| formula | space group | functional | clamped-ion dielectric permittivity ε(∞) |
|---|---|---|---|
| AlIn2GaGe2O10 | Pbam | ML-r2SCANh | 3.44 |
| Ti$_2$As$_4$O$_{13}$ | P$\bar{1}$, No. 2 | ML-r2SCAN+rVV10 and HSE06 | 3.53 |
| Ag2KMg2F7 | P-421m | ML-HSE06 | 2.24 |
| PdCuCaF$_6$ | P4$_2$nm, No. 102 | ML-PBE0 | 2.45 |